Estimates from a network trained on simulations for known or invented materials (not calculations).

At the ML-RPBE level, a (110) slab of palladium sulfide Pd$_9$S$_4$ in #14 shows an energy of hydrogen adsorption with the revised Perdew–Burke–Ernzerhof (RPBE) functional of -0.17 eV.

At the ML model of a learned potential level, amorphous Si87La13 oxynitride with 28% N shows a mass density (ρ) of 3.11 g cm⁻³.

According to ML-HSE06 hybrid DFT, ZrC$_5$H$_5$Br$_3$ in #2 has an estimated band gap E$_g$ of 3.45 eV.

According to ML-HSE06 hybrid DFT, PdHf14ZrO32 in P1 has an optical dielectric constant of 4.72.

At the ML-r2SCAN meta-GGA level, a (0001) slab of manganese tantalum oxide Mn$_4$Ta$_2$O$_9$ in #165 shows an ionization energy of 4.06 eV.

According to ML-r2SCAN meta-GGA, a (010) slab of intermetallic TiFe in #63 has a work function of 4.01 eV.

According to ML-r2SCAN+rVV10 with HSE06 band edges, Cu3Au(111) on ZrSiO4(100) (zircon structure) has a barrier height Φ$_{Bn}$ of 2.11 eV.

At the ML-r2SCAN meta-GGA level, BaCaPd4Ge4 in P4/mmm shows an E$_f$ of -0.68 eV per atom.

At the ML-r2SCAN+rVV10 level, amorphous Zr$_{0.61}$Hf$_{0.39}$O$_{1.687}$N$_{0.209}$ (remark: a learned potential made the glass) shows a per-atom formation energy of -3.44 eV per atom.

According to ML-r2SCAN meta-GGA, dilute-limit La incorporation in Ta in #229 has a solution enthalpy referenced to the pure solute element of 2.89 eV.

At the ML-r2SCAN meta-GGA level, the lead platinum oxide PbPt$_6$O$_8$ in #65 shows a bulk elastic modulus of 189 GPa.

According to ML-r2SCAN+rVV10 with HSE06 band edges, a CsN$_3$(112)/TiO$_2$(101) (I4$_1$/amd) heterostructure has a barrier height for holes going from CsN$_3$ to TiO$_2$ of 1.05 eV.

At the ML-r2SCAN meta-GGA level, HoRh2Ge2 in I4/mmm shows a modulus of elasticity in shear of 71 GPa.

According to ML-r2SCAN meta-GGA, a (100) slab of magnesium sulfide MgS in #225 (from the bulk band edges) has an ionization energy of 5.61 eV.

According to ML-r2SCAN meta-GGA, Cs2Bi2V2MoO12 in Cc has a modulus of elasticity in shear of 18.2 GPa.

At the ML-r2SCAN meta-GGA level, the yttrium zirconium tantalum oxide YZrTaO$_6$ in #14 shows an ε(0) of 21.0.

At the ML-r2SCAN+rVV10 level, CaMgPaP3 in P21 (remark: without LO-TO splitting) shows a highest phonon wavenumber at q = 0 (without LO–TO splitting) of 368 cm⁻¹.

According to ML-r2SCAN meta-GGA, a neutral vacancy on the Zn sublattice (VZn) in intermetallic Zr$_2$AgZn in #225 (Zn-rich growth conditions) has an E$_{form}$ of 1.93 eV.

According to ML-r2SCAN+rVV10 on a learned potential's paths, vacancy-mediated Ti self-diffusion in titanium ruthenium oxide Ti$_2$RuO$_6$ in #136 (ion charge: 2, path: the easiest) has a migration barrier of 2.00 eV.

According to ML-r2SCAN meta-GGA, a (010) slab of intermetallic SrPd$_5$Au$_4$ in #65 has a work function of 4.22 eV.

At the ML-r2SCAN+rVV10 level, P63/mmc Mg(10-10) on Fm-3m TaN(100) (remark: this method failed a lab check) shows a work of separation W$_{sep}$ of 1.51 J m⁻².

According to ML-r2SCAN meta-GGA, the VRh/CdSe(0001) interface has an interface energy per unit area of 0.60 J m⁻².

At the ML-HSE06 + spin-orbit coupling level, the In$_x$Al$_{1-x}$Sb (x = 0.9375)/MgSe$_{1-x}$Te$_x$ (x = 0.3125) heterojunction grown on InAs$_{0.6875}$P$_{0.3125}$(001) (remark: this method failed a lab check) shows a barrier height for holes going from In$_{0.9375}$Al$_{0.0625}$Sb to MgSe$_{0.6875}$Te$_{0.3125}$ of 2.10 eV.

At the ML-r2SCAN+rVV10 with HSE06 band edges level, BP(100) contacted by LaCd(100) (remark: this method failed a lab check) shows a barrier height Φ$_{Bn}$ of 0.96 eV.

At the ML-r2SCAN meta-GGA level, a dilute Pd solute in Pt in Fm-3m shows a solution enthalpy referenced to the pure solute element of -0.21 eV.

At the ML-r2SCAN with hybrid band edges level, GaN covered by a-Nd$_{0.8}$Ta$_{0.2}$O$_{1.7}$ (remark: a learned potential made the glass; this method failed a lab check; 4f levels left out) shows a barrier height for electrons going from GaN to Nd$_{0.8}$Ta$_{0.2}$O$_{1.7}$ of 1.64 eV.

At the ML-r2SCAN+rVV10 level, a Ba$_2$NF(01$\bar{1}$2)/PrN(100) stack (remark: this method failed a lab check) shows a work of separation W$_{sep}$ of 0.62 J m⁻².

At the ML-HSE06 hybrid DFT level, Ga at a substitutional site (GaSi) in Si in #63 (remark: further charges may be stable) shows an acceptor ionization energy (0/-) of 0.03 eV.

According to ML-r2SCAN meta-GGA, Sn$_3$TeS$_6$ in #15 (remark: without LO-TO splitting) has a highest phonon wavenumber at q = 0 (without LO–TO splitting) of 338 cm⁻¹.

At the ML-r2SCAN with HSE06 band edges level, C incorporated on the N sublattice (CN) in MgB$_9$N in #166 (remark: further charges may be stable) shows an acceptor ionization energy (0/-) of 1.60 eV.

At the ML-r2SCAN+rVV10 level, amorphous Ti76Al24 oxide (remark: a learned potential made the glass) shows a modulus of elasticity of 133 GPa.

According to ML-r2SCAN meta-GGA, the magnesium scandium titanium nitride MgSc$_2$TiN$_4$ in #123 has an estimated band gap E$_g$ of 0.09 eV.